Estimated by a model fitted to DFT

When CuAu(110) [P4/mmm] grown on SrNb<sub>4</sub>O<sub>6</sub>(001) [P4/mmm] is calculated with ML-r²SCAN+rVV10, the work of separation is 1.5 J/m².